# Approximate values from a learned model for possibly hypothetical materials

[ML-r²SCAN+rVV10] PtRbCs3Te (Pmn21), temperature: 300: r2SCAN-BTE orientationally averaged lattice thermal conductivity at 300 K in the isotopically pure limit = 0.37 W/m·K
[ML-DFT-r2SCAN] Al2BeTe4 (I-4): r2SCAN-BTE orientationally averaged lattice thermal conductivity at 300 K in the isotopically pure limit = 9.9 W/m·K
[ML-DFT-r2SCAN] Sr2GeSi3O10 (P21), at 300 K: lattice thermal conductivity without isotope scattering = 1.63 W/m·K
[ML-r²SCAN+rVV10] Ga4SiSb2Se (I-42m): r2SCAN-BTE orientationally averaged lattice thermal conductivity at 300 K in the isotopically pure limit = 10.3 W/m·K
[ML-DFT-r2SCAN] PdSr2O4 (Imma), at 300 K: lattice thermal conductivity without isotope scattering = 7.2 W/m·K
[ML-r²SCAN+rVV10] PdSbSe2Cl (C2/m), at 300 K: lattice thermal conductivity without isotope scattering = 2.00 W/m·K
[ML-DFT-r2SCAN] GaB3O6 (Pca21), temperature: 300: r2SCAN-BTE orientationally averaged lattice thermal conductivity at 300 K in the isotopically pure limit = 9.4 W/m·K
[ML-r²SCAN+U] Gd2Ni2O5 (C2/c), at 300 K: lattice thermal conductivity without isotope scattering = 3.5 W/m·K
[ML-DFT-r2SCAN] Sc4NaRb3F16 (P-1): r2SCAN-BTE orientationally averaged lattice thermal conductivity at 300 K in the isotopically pure limit = 1.12 W/m·K
[ML-DFT-r2SCAN] BeMgSi2C3 (P63/mmc), at 300 K: lattice thermal conductivity without isotope scattering = 43 W/m·K
[ML-DFT-r2SCAN] H3OI (Pm-3m): r2SCAN-BTE orientationally averaged lattice thermal conductivity at 300 K in the isotopically pure limit = 2.10 W/m·K
[ML-DFT-r2SCAN] Zn2CdMgO4 (I-42m): r2SCAN-BTE orientationally averaged lattice thermal conductivity at 300 K in the isotopically pure limit = 16.2 W/m·K